ML-r²SCAN gives Ba$_{3}$Al$_{4}$Si$_{2}$ (space group C2/m) an ε$_{2}$^inter(1.25 eV) of 12.0.
ML-r²SCAN gives Y2Pd9Zn (space group P4/mmm) an ε$_{2}$^inter(1.25 eV) of 17.3.
ML-r²SCAN gives CuAgAuZn$_{2}$ (space group Cmcm) an ε$_{2}$^inter(1.25 eV) of 18.5.
ML-r²SCAN predicts that Sc4Zn4Cl5 (space group C2/m) has an ε$_{2}$^inter(1.25 eV) of 10.0.
ML-r²SCAN predicts that Li$_{3}$Ca$_{2}$Co$_{5}$Cu (space group P$\bar{3}$m1) has an ε$_{2}$^inter(1.25 eV) of 19.2.
ML-r²SCAN gives Ca$_{2}$Pa$_{2}$Ga$_{5}$Co$_{4}$AgAu$_{4}$ (space group P$\bar{1}$) an ε$_{2}$^inter(1.25 eV) of 32.6.
ML-r²SCAN gives Sr2Mg10SnTe2Pd8 (space group C2/m) an ε$_{2}$^inter(1.25 eV) of 24.9.
ML-r²SCAN gives TmNiSi$_{2}$ (space group P6$_{3}$mc) an ε$_{2}$^inter(1.25 eV) of 15.3.
ML-r²SCAN gives Ni2VGa (space group Fm-3m) an ε$_{2}$^inter(1.25 eV) of 19.3.
ML-r²SCAN predicts that BaAuGa (space group C2/m) has an ε$_{2}$^inter(1.25 eV) of 22.5.
ML-r²SCAN+rVV10 predicts that La3PbO (space group Pm-3m) has an ε$_{2}$^inter(1.25 eV) of 16.9.
ML-r²SCAN predicts that Sr$_{6}$RuAl$_{2}$ (space group P$\bar{6}$2m) has an ε$_{2}$^inter(1.25 eV) of 22.1.